Estimates only: a machine-learned model predicted what each named method would give, and no value below is a calculation or measurement. Some random noise has been added.

What does estimated HSE06 give for the total binding energy (energy released on assembling the neutral cluster from isolated neutral defects) of a single Al3SeV defect in Si (Fd-3m)? 6.31 eV.
With estimated HSE06, the neutral-pair binding energy for substitutional P on the Ge site and Re substituting for Si side by side in SiGe is 2.0 eV.
Estimated HSE06 predicts the complex binding energy (sum of the two neutral formation energies minus that of the neutral pair) for a complex of Au substituting for Si and substitutional Ag on the Ge site at nearest-neighbour separation in SiGe (F-43m) to be 1.2 eV.
The estimated HSE06 value of the binding energy (drop in energy from two distant neutral defects to one neutral pair) for the Ba_Ge substitutional defect as a nearest neighbour of the Br_Ge substitutional defect in germanium is about 3.29 eV.
As for the first-neighbour pair formed by substitutional Mn and a substitutional Ti atom in Si (Fd-3m) (remark: all defects neutral), the pair binding energy with estimated HSE06 comes out at 1.2 eV.
The estimated HSE06 number for the defect-pair binding energy (all species neutral, positive for attraction) of a pair of adjacent defects in germanium comprising one Au atom in an interstitial position and S on a host lattice site is about 1.9 eV.
